Estimates for ideal, clean interfaces

1. R-3m KSmS2(0001) on R-3m RbDyO2(0001): estimated r2SCAN+rVV10 interface separation energy 0.48 J/m^2
2. Fm-3m ZrN(100) on Fm-3m Li3Sb(100): estimated r2SCAN+rVV10 (remark: this method failed a lab check: work of separation) interface separation energy 1.43 J/m^2
3. ZrW<sub>2</sub>(110) deposited on Cu(100): estimated r2SCAN+rVV10 interface separation energy 4.19 J/m^2
4. IrGe<sub>4</sub>(0001) deposited on Ti(0001): estimated r2SCAN+rVV10 interface separation energy 4.02 J/m^2